Formula, Symmetry, Method, nc(589 nm)
RbCaGaCl6, "P312, no. 149", ML-r2SCAN+rVV10 shifted to the HSE06 gap, 1.65
SrLa2GeO6, "C2, no. 5", ML-r2SCAN shifted to the HSE06 gap, 1.92
Sr2YAsO6, "R-3, no. 148", ML-r2SCAN shifted to the HSE06 gap, 1.91
KNaTl2Cl4, "P2/m, no. 10", ML-r2SCAN+rVV10 shifted to the HSE06 gap, 1.90
Pb4Pt3TeO13, "R3m, no. 160", ML-r2SCAN shifted to the HSE06 gap, 2.81
Np2ScMn2As4PbO16, "P3m1, no. 156", ML-r2SCAN+U shifted to the HSE06 gap, 2.01
Dy3GaO6, "Cmc2_1, no. 36", ML-r2SCAN shifted to the HSE06 gap, 1.95
PtSnSe3, "C2/m, no. 12", ML-r2SCAN+rVV10 shifted to the HSE06 gap, 3.93
Hf3Ni4Bi4, "I-42m, no. 121", ML-r2SCAN shifted to the HSE06 gap, 5.05
YAu3S3, "R-3, no. 148", ML-r2SCAN shifted to the HSE06 gap, 3.09
KGdSe2, "R-3m, no. 166", ML-r2SCAN+rVV10 shifted to the HSE06 gap, 2.33
Na2TlLaBr6, "R3, no. 146", ML-r2SCAN+rVV10 shifted to the HSE06 gap, 1.84
K3EuGe3O8(OH)2, Pnma, ML-r2SCAN shifted to the HSE06 gap, 1.62
LuLaO2S, "P3m1, no. 156", ML-r2SCAN shifted to the HSE06 gap, 2.25
SrEuSi2Sn2H16, "P-1, no. 2", ML-r2SCAN shifted to the HSE06 gap + spin-orbit coupling, 2.16
Tl2VHf3O12, R-3m, ML-r2SCAN+U shifted to the HSE06 gap, 2.36